Within ML-r2SCAN, a dilute Cr solute in Sc (P63/mmc) is found to have a heat of solution from its element of 0.66 eV.